Estimates, from a fitted model

# ML-estimated volume per atom [Å³]; ML-estimated Debye temperature [K]
Bi$_{0.21}$Y$_{0.79}$VO$_{4}$ = 13.5 415
IrTiAs = 16.2 320
Al$_{2}$SiO$_{4.09}$F$_{1.83}$H$_{0.17}$ = 9.5 831
BaBiTe$_{2.87}$Se$_{0.13}$ = 36 164
Ce$_{3}$F$_{2}$Te$_{2}$TaO$_{4}$ (No. 62) = 18.5 273
B$_{4}$P$_{2}$H$_{7}$Se$_{2}$NO$_{6}$ (No. 2) = 11.8 292
AgTeBrO5 = 15.1 215
Au$_{10}$Ni$_{16}$Na$_{5}$ = 15.3 277